| crystal | method | remark | valence offset (film less substrate) [eV] |
|---|---|---|---|
| MgAl2O4 (110)/Sm2O2Se (01-11) heterojunction | ML-r²SCAN+rVV10 with HSE06 band edges | 4f levels left out | -2.62 |
| CsN3 (112)/CsPbCl3 (100) heterojunction | ML-r²SCAN+rVV10 with HSE06 band edges | - | -1.41 |
| RbSmS2 (10-11)/CuGaS2 (110) heterojunction | ML-r²SCAN+rVV10 with HSE06 band edges | 4f levels left out | -0.51 |
| InSbS3 (001)/SiO2 (001) [I-42d] heterojunction | ML-r²SCAN+rVV10 with HSE06 band edges | - | 3.08 |
| Ge2As2Te5 (0001)/ZnSe (110) heterojunction | ML-r²SCAN+rVV10 with HSE06 band edges | - | 1.18 |
| CaAgAs (10-10)/GaS (0001) heterojunction | ML-r²SCAN+rVV10 with HSE06 band edges | - | 2.45 |
| P42/mbc PdSe(001) on Cm AlGa3N4(010) [wurtzite (11-20)], fit 2 | ML-r²SCAN+rVV10 with HSE06 band edges | - | 0.84 |
| hexagonal GaN (10-10)/ZnGa2S4 (100) heterojunction | ML-r²SCAN+rVV10 with HSE06 band edges | - | 0.80 |